Surrogate-model predictions

Within estimated r²SCAN+rVV10, the rhombohedral Cs2O(10-14)/orthorhombic ZnSb(010) interface is found to have a separation work of 0.43 J m⁻². Within estimated r²SCAN+rVV10, the cubic Ar(110)/hexagonal InN(11-20) interface is found to have a separation work of 0.15 J m⁻². Within estimated r²SCAN+rVV10, Pm-3m HoRh(100) on P-3m1 La2O3(0001) (remark: this method failed a lab check: work of separation) is found to have a separation work of 1.59 J m⁻². the tetragonal ThOTe(001)/pyrite-type RuSe2(100) interface was studied in estimated r²SCAN+rVV10, where its separation work equals 1.13 J m⁻². Within estimated r²SCAN+rVV10, the hexagonal Cd(0001)/tetragonal Ba2SnO4(001) interface (remark: this method failed a lab check: work of separation) is found to have a separation work of 0.6 J m⁻². Within estimated r²SCAN+rVV10, the CsCl-type NdCd(110)/cubic PbTe(110) interface (remark: this method failed a lab check: work of separation) is found to have a separation work of 1.24 J m⁻². Within estimated r²SCAN+rVV10, the tetragonal Sn(101)/orthorhombic CsS(010) interface (remark: this method failed a lab check: work of separation) is found to have a separation work of 0.41 J m⁻². Within estimated r²SCAN+rVV10, P-3m1 Ta2C(01-11) on I4/mmm Ba4As2O(101) (remark: this method failed a lab check: work of separation) is found to have a separation work of 1.14 J m⁻². Within estimated r²SCAN+rVV10, the cubic Co2MnSi(111)/tetragonal NbPd3(001) interface is found to have a separation work of 4.65 J m⁻². Within estimated r²SCAN+rVV10, the cubic RbBr(100)/cubic Cu3TaS4(100) interface is found to have a separation work of 0.52 J m⁻². Within estimated r²SCAN+rVV10, the Al2O3(01−12) (corundum structure)/Al(001) interface (remark: this method failed a lab check: a work of adhesion's change between two substrates) is found to have an ideal work of separation (W_sep) of 1.07 J m⁻². Within estimated r²SCAN+rVV10, the bcc Li(110)/hexagonal Ho(0001) interface is found to have a separation work of 1.53 J m⁻².